Estimates for ideal, clean interfaces

We ran ML-r²SCAN+rVV10 on Er (10-10) on a W2B (001) substrate and found that its separation work is 3.97 J/m^2.
When the Be (0001)/Nb2C (01−12) (anti-CdI2 type) interface is calculated with ML-r²SCAN+rVV10 (remark: this method has passed no lab check, and failed one on pairs that react), the ideal work of separation (W_sep) is 3.2 J/m^2.
When CuS (0001) on a rhombohedral Ga2O3 (0001) substrate is calculated with ML-r²SCAN+rVV10 (remark: this method failed a lab check: work of separation), the separation work is 0.98 J/m^2.
We ran ML-r²SCAN+rVV10 on I4/mmm MoSi2(001) on Pnma BiF3(010) (remark: this method failed a lab check: work of separation) and found that its separation work is 1.24 J/m^2.